Surrogate-model predictions

estimated HSE06 predicts that the 1NN complex of an interstitial In atom with Si at a site normally held by In in bixbyite In2O3 has an energy gain upon Si_In(+1) + In_i(+3) → Si_In–In_i(+4) of 0.07 eV. surrogate HSE06 gives a vacancy of In next to a vacancy of In in InGaZnO4 [P2/m] (an ordered alloy) a neutral complex dissociation energy of 1.3 eV.